These calculated values have been blurred a little, so none is exact

- polar orthorhombic HfO2 in Pca21, substitutional Y on the Hf sublattice next to Y replacing a Hf atom: approximate HSE06 binding energy (positive if they attract) (between neutral defects) 0.65 eV